Calculated results with some random noise added

compound; symmetry; case; theory; remark; result
polar orthorhombic HfO2; -; single Si atom replacing Hf immediately neighbouring Al substituting for Hf; approximate HSE06; -; transition level for -1/-3 relative to the VBM 4.65 eV
rhombohedral perovskite LaAlO3; -; nearest-neighbour pair of a vacancy on the O sublattice and a vacancy left by a missing La atom; approximate HSE06; -; -1/-2 charge-state transition energy above the VBM 3.99 eV
alpha-quartz GeO2; P3121; Al replacing a Ge atom paired with P on the Ge site; approximate HSE06; "the host may rearrange around Al_Ge–P_Ge(-2); Al_Ge–P_Ge(-2) may not be converged; at or just beyond a band edge in HSE06"; thermodynamic 0/-2 level above the valence band 6.18 eV
α-quartz SiO2; -; first-neighbour pair formed by one F atom in an interstitial position and N occupying one O site; approximate HSE06; N_O–F_i can rearrange into a lower defect; ε(+1/0) referenced to the valence band edge 1.73 eV